Estimated by a model fitted to DFT

Nb5Ge3(211)/Be(0001) junction
functional: ML-estimated r2SCAN+rVV10
W_sep: 3.19 J/m²

Pm-3m LaPb3(100) on Pnma Nb2C(100)
functional: ML-estimated r2SCAN+rVV10
W_sep: 2.44 J/m²